# A fitted model's guesses (not first-principles results)

We ran ML-hybrid DFT (HSE06) on amorphous Mg62As26Al12 oxide (remark: a learned potential made the glass) and found that its estimated Eg (with band tails) is 4.62 eV.

We ran ML-hybrid DFT (HSE06) on amorphous AsTeSe (atomic ratio As:Te:Se = 18:17:65) (remark: a learned potential made the glass) and found that its estimated Eg (without band tails) is 1.80 eV.

When amorphous Al–Si–La–Mg–O (13.3 at.% Al, 11.3 at.% Si, 8.2 at.% La, 6.2 at.% Mg and 61 at.% O) is calculated with ML-hybrid DFT (HSE06) (remark: a learned potential made the glass), the estimated Eg (with band tails) is 5.49 eV.

We ran ML-DFT (r2SCAN) on amorphous Si–In–O–N (25.3 at.% Si, 13 at.% In, 45.1 at.% O and 16.7 at.% N) (remark: a learned potential made the glass) and found that its estimated Eg (with band tails) is 2.61 eV.

We ran ML-hybrid DFT (HSE06) on amorphous Al–Si–La–O–N (17.9 at.% Al, 13.2 at.% Si, 7.8 at.% La, 53.1 at.% O and 7.9 at.% N) (remark: a learned potential made the glass) and found that its estimated Eg (with band tails) is 4.61 eV.

When amorphous Sb24As9Se46S21 is calculated with ML-hybrid DFT (HSE06) (remark: a learned potential made the glass), the estimated Eg (without band tails) is 1.78 eV.

We ran ML-hybrid DFT (HSE06) on amorphous S77Ta18Al5 oxynitride with 34% N (remark: a learned potential made the glass) and found that its estimated Eg (with band tails) is 3.23 eV.

We ran ML-hybrid DFT (HSE06) on amorphous GaAsSb (atomic ratio Ga:As:Sb = 51:43:6) (remark: a learned potential made the glass) and found that its estimated Eg (without band tails) is 1.83 eV.

When amorphous Si80Ti13Y7 oxide is calculated with ML-hybrid DFT (HSE06) (remark: a learned potential made the glass), the estimated Eg (with band tails) is 4.96 eV.

We ran ML-hybrid DFT (HSE06) on amorphous SiAsTeS (atomic ratio Si:As:Te:S = 22:6:63:9) (remark: a learned potential made the glass) and found that its estimated Eg (without band tails) is 1.70 eV.

When amorphous Y–Si–O–N (21.7 at.% Y, 17.7 at.% Si, 46.1 at.% O and 14.6 at.% N) is calculated with ML-DFT (r2SCAN) (remark: a learned potential made the glass), the estimated Eg (with band tails) is 3.57 eV.

When amorphous GaSiSe (atomic ratio Ga:Si:Se = 5:18:77) is calculated with ML-r2SCAN+D3 (remark: a learned potential made the glass), the estimated Eg (without band tails) is 1.79 eV.

When amorphous Ga11Ge20Te69 is calculated with ML-r2SCAN+D3 (remark: a learned potential made the glass), the estimated Eg (without band tails) is 0.94 eV.

We ran ML-hybrid DFT (HSE06) on amorphous GaGeAsS (atomic ratio Ga:Ge:As:S = 23:33:10:34) (remark: a learned potential made the glass) and found that its estimated Eg (without band tails) is 1.95 eV.

We ran ML-hybrid DFT (HSE06) on amorphous Si46Sr30La24 oxide (remark: a learned potential made the glass) and found that its estimated Eg (with band tails) is 5.49 eV.

We ran ML-r2SCAN+D3 on amorphous SiS (atomic ratio Si:S = 22:78) (remark: a learned potential made the glass) and found that its estimated Eg (without band tails) is 2.88 eV.

When amorphous As31Ge23Sb12Se24S10 is calculated with ML-r2SCAN+D3 (remark: a learned potential made the glass), the estimated Eg (without band tails) is 1.32 eV.

When amorphous GeSiSeS (atomic ratio Ge:Si:Se:S = 37:11:40:12) is calculated with ML-r2SCAN+D3 (remark: a learned potential made the glass), the estimated Eg (without band tails) is 1.64 eV.

When amorphous AsTeSe (atomic ratio As:Te:Se = 15:65:20) is calculated with ML-hybrid DFT (HSE06) (remark: a learned potential made the glass), the estimated Eg (without band tails) is 1.29 eV.

We ran ML-DFT (r2SCAN) on amorphous Si74Mg18Ta8 oxide (remark: a learned potential made the glass) and found that its estimated Eg (with band tails) is 4.05 eV.

When amorphous Si–Al–O–N (25.9 at.% Si, 9.6 at.% Al, 61.3 at.% O and 3.2 at.% N) is calculated with ML-DFT (r2SCAN) (remark: a learned potential made the glass), the estimated Eg (with band tails) is 4.36 eV.

We ran ML-DFT (r2SCAN) on amorphous Ge–Sc–O (25.8 at.% Ge, 9.1 at.% Sc and 65.2 at.% O) (remark: a learned potential made the glass) and found that its estimated Eg (with band tails) is 3.67 eV.

We ran ML-DFT (r2SCAN) on amorphous Si–Y–La–O (16.8 at.% Si, 11 at.% Y, 8.8 at.% La and 63.4 at.% O) (remark: a learned potential made the glass) and found that its estimated Eg (with band tails) is 4.55 eV.

We ran ML-DFT (r2SCAN) on amorphous S67Ta26Sr7 oxide (remark: a learned potential made the glass) and found that its estimated Eg (with band tails) is 3.46 eV.